Compound; Symmetry; System; Theory; Lattice thermal diffusivity [mm²/s]
Y2DySbO7; Imma; at 300 K; ML-DFT-r2SCAN; 0.9
AgS4TaTl2; P21/c, monoclinic; at 300 K; ML-r2SCAN+rVV10; 0.28
Li3P11; Cm, monoclinic; at 300 K; ML-DFT-r2SCAN; 0.7
KAu(BrO3)4; P1; at 300 K; ML-DFT-r2SCAN; 0.4